Properties predicted by machine learning (not simulated directly):

compound & symmetry & case & method & remark & result \\
\hline
monoclinic NaScAlP5 & P21 & - & ML-r²SCAN & - & mean electron effective mass 0.74 m_e \\
VB (101) covered by Pt (111) & - & - & ML-r²SCAN+rVV10 & this method failed a lab check & work of separation 4.62 J/m² \\
polar orthorhombic hafnia-type HfO2 (210) covered by TiAl (101) & - & - & ML-r²SCAN+rVV10 & this method failed a lab check & work of separation 1.67 J/m² \\
Ba3MnHO4 & Pnma & - & ML-r²SCAN & - & shear modulus 38.0 GPa \\
In0.5Ga0.5As0.5Sb0.5/InAs0.8125P0.1875 on GaSb(001) & - & - & ML-HSE06+SOC & this method failed a lab check & electron barrier from the first layer into the second -0.28 eV \\
Ir2HfAl & I4/mmm & - & ML-r²SCAN & - & bulk modulus 239 GPa \\
Se in the Ag matrix (T = 500 K) & - & - & ML-r²SCAN & - & free energy of segregation to grain boundaries -0.34 eV \\
Al2Zr5N8 & P-3m1 & - & ML-HSE & - & predicted band gap 0.00 eV \\
monoclinic La6PSe3S2(1 3 1) surface & C2/m & - & ML-r²SCAN+rVV10 & - & surface energy 0.79 J/m2 \\
In6MoO12 & P1 & at 300 K & ML-r²SCAN & - & isotopically pure lattice thermal conductivity 2.42 W/(m K) \\
monoclinic SrBe3ZrN4 & Cm & temp. 300 K & ML-r²SCAN & - & isotopically pure lattice thermal conductivity 9.6 W/(m K) \\
orthorhombic YSF & Cmcm & - & ML-r²SCAN & - & predicted band gap 3.15 eV \\
interface of MgS0.375Se0.625 with Hg0.5625Zn0.25Mg0.1875S on MgS0.3125Se0.6875(001) & - & - & ML-HSE06+SOC & this method failed a lab check & hole barrier from the first layer into the second -0.67 eV \\
amorphous Fe85B15 oxynitride with 68% N & - & - & ML-r²SCAN & a learned potential made the glass & static dielectric constant 16.3 \\
single-layer BiOI contacted by Ca2N & - & - & ML-r²SCAN+rVV10 & - & unrelaxed work of separation 1.36 J/m² \\
2L-TiNbTe4 & - & - & ML-r²SCAN+rVV10 & this method failed a lab check & work of separation 0.371 J/m² \\
glassy Ga0.06Ge0.28As0.18Te0.48 & - & - & an ML model of a learned potential & - & density 5.19 g/cm³ \\
orthorhombic HoCr6Ge6 & Amm2 & - & ML-r²SCAN & - & shear modulus 82 GPa \\
CaAtF & P4/nmm & (001) surface & ML-r²SCAN & - & ionization energy 6.61 eV \\
tetragonal BaCu6P2S16 & I-42m & neutral sulfur vacancy, S-rich limit & ML-r²SCAN & - & formation energy 0.45 eV \\
LiNiZn & R3m & - & ML-r²SCAN & - & shear modulus 37.6 GPa \\
Pnma GeSe(100) on I4/mmm Ba2HfS4(001) & - & - & ML-r²SCAN+rVV10 with HSE06 band edges & - & valence offset (film less substrate) 1.03 eV \\
glassy Si0.54La0.28Sr0.16Al0.02O1.69 & - & - & ML-r²SCAN & a learned potential made the glass & predicted gap with tail states 4.50 eV \\
interface of In0.8125Ga0.1875As with In0.5625Ga0.4375As0.8125P0.1875 on InP(110) & - & - & ML-HSE06+SOC & this method failed a lab check & hole barrier from the first layer into the second 0.18 eV \\